# Predictions of a model fitted to DFT for possibly hypothetical materials (not simulated directly)

When the (010) surface of NaLaZnTe3 in Cmcm is calculated with ML-r2SCAN+rVV10, the VBM depth below vacuum is 4.41 eV. We ran ML-DFT-r2SCAN on the (10-14) surface plane of Ca3Ga2S4 in R-3m and found that its γ_surf is 0.43 J m-2. We ran ML-r2SCAN+rVV10 with HSE06 band edges on a cubic TbHg(100) contact on monoclinic MgGeO3(110) (remark: this method failed a lab check; 4f levels left out) and found that its Schottky barrier height for electrons is 0.23 eV. When Mn3Co2O2 in C2/m is calculated with ML-DFT-r2SCAN, the plasma energy ħω_p is 2.19 eV.